a-In2O3–ZnO–SiO2–GeO2 (51.5 mol% In2O3, 22.7 mol% ZnO, 13.6 mol% SiO2, 12.1 mol% GeO2)
functional: ML-r2SCAN
remark: a learned potential made the glass
ε_s: 14.1

Fe24ZnSi7 (space group Im-3)
functional: ML-r2SCAN
modulus of rigidity: 73 GPa